These calculated values have been blurred a little, so none is exact

1. 4H-SiC, S substituting for C paired with interstitial F: approximate HSE06 E_B (neutral) 4.27 eV
2. α-quartz SiO2, single O vacancy directly beside the V_Si defect: approximate HSE06 (remark: a lower state of v_O–v_Si(+2) may be missing; v_O–v_Si(+2) may not be converged) binding energy (Fermi level at the valence band's top) 3.15 eV